Surrogate-model predictions

At the surrogate HSE06 level, a phosphorus–vacancy defect pair (P_Hf–V_Hf) in baddeleyite-type HfO2 shows an association energy for P_Hf^1+ + V_Hf^0 ⇌ (P_Hf–V_Hf)^1+ (energy cost of separating the pair) of 0.8 eV.